Task: estimate the ML-HSE06 + spin-orbit coupling result for ZnSe0.1875Te0.8125/InAs0.6875P0.3125 on AlSb(001) (remark: this method failed a lab check).
Answer: ΔE_c (InAs0.6875P0.3125 relative to ZnSe0.1875Te0.8125) -1.17 eV

Task: estimate the ML-HSE06 + spin-orbit coupling result for the In0.125Ga0.875As0.875Sb0.125–InAlP (18.75% In) heterointerface, (001) orientation, at the in-plane lattice constant of GaAs (remark: this method failed a lab check).
Answer: ΔE_c (In0.1875Al0.8125P relative to In0.125Ga0.875As0.875Sb0.125) 0.01 eV

Q: What does ML-HSE06 + spin-orbit coupling give for Al0.75Ga0.25As0.25Sb0.75/Hg0.125Cd0.875S0.0625Se0.875Te0.0625 on GaSb(110) (remark: this method failed a lab check)?
A: The ΔE_c (Hg0.125Cd0.875S0.0625Se0.875Te0.0625 relative to Al0.75Ga0.25As0.25Sb0.75) is -1.23 eV.

Q: What does ML-HSE06 + spin-orbit coupling give for the In0.1875Al0.625Ga0.1875N–MgZnO (12.5% Mg) heterointerface, (10−10) orientation, at the in-plane lattice constant of ZnO (remark: this method failed a lab check)?
A: The ΔE_c (Mg0.125Zn0.875O relative to In0.1875Al0.625Ga0.1875N) is -0.31 eV.

Task: estimate the ML-HSE06 + spin-orbit coupling result for the In0.8125Ga0.1875As0.875Sb0.125–Zn0.5625Cd0.4375Se0.9375Te0.0625 heterointerface, (110) orientation, at the in-plane lattice constant of InAs0.9375Sb0.0625 (remark: this method failed a lab check).
Answer: ΔE_c (Zn0.5625Cd0.4375Se0.9375Te0.0625 relative to In0.8125Ga0.1875As0.875Sb0.125) 0.39 eV

Task: estimate the ML-HSE06 + spin-orbit coupling result for the CdSSe (87.5% Se)–AlAs heterointerface, (110) orientation, at the in-plane lattice constant of InP0.5625Sb0.4375 (remark: this method failed a lab check).
Answer: ΔE_c (AlAs relative to CdS0.125Se0.875) 0.62 eV

Q: What does ML-HSE06 + spin-orbit coupling give for the AlAsP (62.5% P)–AlAsP (93.75% P) heterointerface, (001) orientation, at the in-plane lattice constant of GaAs (remark: this method failed a lab check)?
A: The ΔE_c (AlAs0.0625P0.9375 relative to AlAs0.375P0.625) is -0.13 eV.

Q: What does ML-HSE06 + spin-orbit coupling give for the InAlP (75% In)–GaP heterointerface, (001) orientation, at the in-plane lattice constant of InP (remark: this method failed a lab check)?
A: The ΔE_c (GaP relative to In0.75Al0.25P) is -0.30 eV.

Q: What does ML-HSE06 + spin-orbit coupling give for the InAsP (37.5% P)–GaAsSb (56.25% Sb) heterointerface, (001) orientation, at the in-plane lattice constant of CdS0.6875Te0.3125 (remark: this method failed a lab check)?
A: The ΔE_c (GaAs0.4375Sb0.5625 relative to InAs0.625P0.375) is 0.36 eV.

Task: estimate the ML-HSE06 + spin-orbit coupling result for the InAlAs (93.75% In)–InGaAs (75% In) heterointerface, (001) orientation, at the in-plane lattice constant of In0.625Al0.375As (remark: this method failed a lab check).
Answer: ΔE_c (In0.75Ga0.25As relative to In0.9375Al0.0625As) -0.05 eV

Task: estimate the ML-HSE06 + spin-orbit coupling result for AlAs0.5625Sb0.4375/In0.5625Al0.4375As0.9375P0.0625 on Cd0.0625Mg0.9375Se(110) (remark: this method failed a lab check).
Answer: ΔE_c (In0.5625Al0.4375As0.9375P0.0625 relative to AlAs0.5625Sb0.4375) -0.50 eV

Q: What does ML-HSE06 + spin-orbit coupling give for the CdSe–CdMgSe (31.25% Cd) heterointerface, (001) orientation, at the in-plane lattice constant of Zn0.25Cd0.75Se (remark: this method failed a lab check)?
A: The ΔE_c (Cd0.3125Mg0.6875Se relative to CdSe) is 0.82 eV.

Task: estimate the ML-HSE06 + spin-orbit coupling result for the GaAs–Cd0.375Mg0.625S0.9375Se0.0625 heterointerface, (001) orientation, at the in-plane lattice constant of AlP (remark: this method failed a lab check).
Answer: ΔE_c (Cd0.375Mg0.625S0.9375Se0.0625 relative to GaAs) -0.22 eV

Q: What does ML-HSE06 + spin-orbit coupling give for the AlGaP (62.5% Al)–GeSn (6.25% Sn) heterointerface, (110) orientation, at the in-plane lattice constant of Si0.5Ge0.5 (remark: this method failed a lab check)?
A: The ΔE_c (Ge0.9375Sn0.0625 relative to Al0.625Ga0.375P) is -0.10 eV.

Q: What does ML-HSE06 + spin-orbit coupling give for Ge/GaAs0.625Sb0.375 on InP(001) (remark: this method failed a lab check)?
A: The ΔE_c (GaAs0.625Sb0.375 relative to Ge) is 0.19 eV.

Task: estimate the ML-HSE06 + spin-orbit coupling result for the InAlP (87.5% In)–InGaP (75% In) heterointerface, (001) orientation, at the in-plane lattice constant of In0.375Al0.625As (remark: this method failed a lab check).
Answer: ΔE_c (In0.75Ga0.25P relative to In0.875Al0.125P) -0.11 eV

Q: What does ML-HSE06 + spin-orbit coupling give for the AlSb–In0.8125Ga0.1875As0.75P0.25 heterointerface, (001) orientation, at the in-plane lattice constant of InP (remark: this method failed a lab check)?
A: The ΔE_c (In0.8125Ga0.1875As0.75P0.25 relative to AlSb) is -0.88 eV.

Task: estimate the ML-HSE06 + spin-orbit coupling result for the AlGaAs (18.75% Al)–AlGaAs (81.25% Al) heterointerface, (001) orientation, at the in-plane lattice constant of Si0.25Ge0.75 (remark: this method failed a lab check).
Answer: ΔE_c (Al0.8125Ga0.1875As relative to Al0.1875Ga0.8125As) 0.02 eV

Q: What does ML-HSE06 + spin-orbit coupling give for Cd0.125Mg0.875Te/Zn0.375Cd0.625Te on CdTe(001) (remark: this method failed a lab check)?
A: The ΔE_c (Zn0.375Cd0.625Te relative to Cd0.125Mg0.875Te) is -0.72 eV.

Task: estimate the ML-HSE06 + spin-orbit coupling result for InAs0.625P0.375/Hg0.3125Zn0.6875S0.4375Te0.5625 on GaAs(001) (remark: this method failed a lab check).
Answer: ΔE_c (Hg0.3125Zn0.6875S0.4375Te0.5625 relative to InAs0.625P0.375) 0.34 eV

Task: estimate the ML-HSE06 + spin-orbit coupling result for the CdSTe (25% Te)–AlPSb (75% Sb) heterointerface, (001) orientation, at the in-plane lattice constant of ZnTe (remark: this method failed a lab check).
Answer: ΔE_c (AlP0.25Sb0.75 relative to CdS0.75Te0.25) 0.86 eV

Task: estimate the ML-HSE06 + spin-orbit coupling result for Zn0.25Cd0.75Te/Hg0.125Mg0.875Te on Hg0.25Cd0.75Te(001) (remark: this method failed a lab check).
Answer: ΔE_c (Hg0.125Mg0.875Te relative to Zn0.25Cd0.75Te) 0.53 eV

Q: What does ML-HSE06 + spin-orbit coupling give for the CdMgSe (12.5% Cd)–ZnCdSe (31.25% Zn) heterointerface, (001) orientation, at the in-plane lattice constant of GaAs (remark: this method failed a lab check)?
A: The ΔE_c (Zn0.3125Cd0.6875Se relative to Cd0.125Mg0.875Se) is -0.85 eV.

Task: estimate the ML-HSE06 + spin-orbit coupling result for the GaAsSb (75% Sb)–In0.6875Al0.3125As0.125P0.875 heterointerface, (001) orientation, at the in-plane lattice constant of GaAs (remark: this method failed a lab check).
Answer: ΔE_c (In0.6875Al0.3125As0.125P0.875 relative to GaAs0.25Sb0.75) 0.04 eV